ML estimates for real and hypothetical materials (not simulated directly):

We ran ML-r2SCAN+rVV10 on an InGaO3(0001)/MnPS3(001) stack, coincidence cell 2 and found that its interface dipole Δ is 0.19 eV. We ran ML-r2SCAN+rVV10 on a CrB4(101)/GaP(110) stack, coincidence cell 2 and found that its interface dipole Δ is 0.82 eV. When a TiSi(001)/Ba2CaWO6(112) stack is calculated with ML-r2SCAN+rVV10, the interface dipole Δ is 0.88 eV. We ran ML-r2SCAN+rVV10 on a BaO2(001)/Rb2PtS2(011) stack, coincidence cell 3 and found that its interface dipole Δ is 0.93 eV. When a RuO2(100)/MgPdF6(01-12) stack is calculated with ML-r2SCAN+rVV10, the interface dipole Δ is -1.78 eV. We ran ML-r2SCAN+rVV10 on a Zn2PN3(100)/SrTe(100) stack and found that its interface dipole Δ is 0.40 eV. When a NaTmS2(10-14)/Cu2CdGeSe4(001) stack is calculated with ML-r2SCAN+rVV10, the interface dipole Δ is -0.66 eV. When Pm-3m RuAl(110) on R-3m KLaO2(10-14) is calculated with ML-r2SCAN+rVV10, the interface dipole Δ is 2.83 eV.